Calculated results with some random noise added

At the approximate hybrid DFT (HSE06) level, diffusion of interstitial argon in bulk 2H-tungsten(IV) sulfide (neutral) (remark: r2SCAN's barrier changed by -0.38 eV from the smaller supercell to the larger, so it may not be converged in the cell's size) shows a migration barrier (within the (0 0 1) plane) of 1.71 eV.

According to approximate hybrid DFT (HSE06), the hafnium–vacancy pair moving on the titanium sublattice in rutile titanium(IV) oxide (-4 charge state) has a migration barrier (along [0 0 1]) of 2.18 eV.

According to approximate DFT (r2SCAN), the fluorine–vacancy pair moving on the oxygen sublattice in bixbyite yttrium sesquioxide (+1 charge state) has a migration barrier (in all three dimensions) of 1.78 eV.

At the approximate DFT (r2SCAN) level, diffusion of interstitial chlorine in tetragonal strontium titanium trioxide (+1 charge state) shows a migration barrier (in all three dimensions) of 1.75 eV.

According to approximate DFT (r2SCAN), diffusion of interstitial boron in rhombohedral lithium metatantalate (+3 charge state) has a migration barrier (along [1 2 -1]) of 1.12 eV.

According to approximate DFT (r2SCAN), Br migration by the interstitial mechanism in HfO2 [Pca21] (polar orthorhombic, charge +1) has a migration barrier (along [1 0 0]) of 0.99 eV.

According to approximate hybrid DFT (HSE06), the fluorine–vacancy pair moving on the oxygen sublattice in β-gallium sesquioxide (+3 charge state) (remark: The guest and the vacancy have formal charges of one sign, so they may repel, and be kept together only by the definition) has a migration barrier (along [0 1 0]) of 1.31 eV.

According to approximate hybrid DFT (HSE06), Zn migration by the vacancy mechanism in GaN [P63mc] (wurtzite, on Ga's site, paired with a vacancy of Ga, charge -4) (remark: The guest and the vacancy have formal charges of one sign, so they may repel, and be kept together only by the definition) has a migration barrier (within the (0 0 1) plane) of 2.33 eV.

According to approximate DFT (r2SCAN), diffusion of interstitial fluorine in wurtzite beryllium monoxide (-1 charge state) has a migration barrier (within the (0 0 1) plane) of 0.69 eV.

According to approximate DFT (r2SCAN), Zn migration by the interstitial mechanism in SiGe [F-43m] (ordered zinc-blende, charge 0) has a migration barrier (in all three dimensions) of 0.86 eV.

At the approximate hybrid DFT (HSE06) level, diffusion of interstitial boron in zinc blende gallium monophosphide (+1 charge state) shows a migration barrier (in all three dimensions) of 0.77 eV.

At the approximate DFT (r2SCAN) level, the lithium–vacancy pair moving on the zinc sublattice in zinc blende ZnSe (-3 charge state) (remark: The guest and the vacancy have formal charges of one sign, so they may repel, and be kept together only by the definition) shows a migration barrier (in all three dimensions) of 1.37 eV.

According to approximate DFT (r2SCAN), the calcium–vacancy pair moving on the aluminum sublattice in wurtzite aluminium nitride (-4 charge state) (remark: The guest and the vacancy have formal charges of one sign, so they may repel, and be kept together only by the definition) has a migration barrier (within the (0 0 1) plane) of 2.66 eV.

At the approximate hybrid DFT (HSE06) level, Zn migration by the vacancy mechanism in Al2O3 [R-3c] (corundum, on Al's site, paired with a vacancy of Al, charge -4) (remark: The guest and the vacancy have formal charges of one sign, so they may repel, and be kept together only by the definition) shows a migration barrier (along [1 2 -1]) of 2.64 eV.

At the approximate DFT (r2SCAN) level, Sn migration by the interstitial mechanism in InGaZnO4 [P2/m] (ordered crystalline, charge +4) (remark: In r2SCAN a form with the displaced host atom further from the guest, or the host further rearranged, lies up to 0.9 eV below the lowest compact form) shows a migration barrier (along [0 1 0]) of 1.26 eV.

At the approximate DFT (r2SCAN) level, Ga migration by the interstitial mechanism in HfZrO4 [Pc] (ordered ferroelectric, charge +1) shows a migration barrier (along [1 0 0]) of 1.71 eV.

At the approximate DFT (r2SCAN) level, diffusion of interstitial germanium in zircon-type ZrSiO4 (neutral) shows a migration barrier (along [0 0 1]) of 0.02 eV.

At the approximate DFT (r2SCAN) level, diffusion of interstitial argon in rutile germanium(IV) oxide (neutral) shows a migration barrier (along [0 0 1]) of 0.2 eV.

According to approximate DFT (r2SCAN), diffusion of interstitial bromine in rhombohedral yttrium oxide fluoride (+1 charge state) has a migration barrier (in all three dimensions) of 1.88 eV.

According to approximate hybrid DFT (HSE06), the gallium–vacancy pair moving on the carbon sublattice in diamond-cubic carbon (-2 charge state, unpaired electrons: 1) (remark: r2SCAN's barrier changed by -0.39 eV from the smaller supercell to the larger, so it may not be converged in the cell's size) has a migration barrier (in all three dimensions) of 8.46 eV.

According to approximate DFT (r2SCAN), diffusion of interstitial chlorine in monoclinic zirconium(IV) oxide (-1 charge state) (remark: The r2SCAN search in 240 sites also met a path whose top is at only about 1.1 eV) has a migration barrier (within the (1 0 0) plane) of 2.63 eV.

According to approximate hybrid DFT (HSE06), diffusion of interstitial gold in bulk 2H-tungsten(IV) selenide (+1 charge state) (remark: r2SCAN's barrier changed by -0.12 eV from the smaller supercell to the larger, so it may not be converged in the cell's size) has a migration barrier (within the (0 0 1) plane) of 0.26 eV.

At the approximate DFT (r2SCAN) level, diffusion of interstitial palladium in fluorite-type calcium difluoride (neutral) shows a migration barrier (in all three dimensions) of 0.75 eV.

At the approximate DFT (r2SCAN) level, the silicon–vacancy pair moving on the indium sublattice in bixbyite diindium trioxide (-2 charge state) shows a migration barrier (in all three dimensions) of 1.95 eV.

According to approximate DFT (r2SCAN), As migration by the vacancy mechanism in ZrN [Fm-3m] (rock-salt, on N's site, paired with a vacancy of N) has a migration barrier (in all three dimensions) of 3.82 eV.

According to approximate DFT (r2SCAN), Nb migration by the vacancy mechanism in Ir [Fm-3m] (fcc, on Ir's site, paired with a vacancy of Ir) has a migration barrier (in all three dimensions) of 2.98 eV.

At the approximate DFT (r2SCAN) level, B migration by the interstitial mechanism in Si3N4 [P63/m] (β-phase, charge -1) shows a migration barrier (along [0 0 1]) of 1.05 eV.

According to approximate DFT (r2SCAN), Be migration by the interstitial mechanism in Y3Al5O12 [Ia-3d] (garnet, charge +2) has a migration barrier (in all three dimensions) of 1.21 eV.

According to approximate DFT (r2SCAN), diffusion of interstitial fluorine in zinc blende ZnS (-1 charge state) has a migration barrier (in all three dimensions) of 1.24 eV.

According to approximate DFT (r2SCAN), N migration by the interstitial mechanism in MoS2 [P63/mmc] (bulk 2H, charge -1) has a migration barrier (within the (0 0 1) plane) of 2.42 eV.

According to approximate DFT (r2SCAN), the lithium–vacancy pair moving on the cadmium sublattice in zinc blende cadmium(II) telluride (-3 charge state) (remark: The guest and the vacancy have formal charges of one sign, so they may repel, and be kept together only by the definition) has a migration barrier (in all three dimensions) of 0.89 eV.

According to approximate DFT (r2SCAN), diffusion of interstitial tin in rhombohedral lanthanum aluminium oxide (neutral) (remark: r2SCAN's barrier changed by -0.60 eV from the smaller supercell to the larger, so it may not be converged in the cell's size) has a migration barrier (in all three dimensions) of 2.05 eV.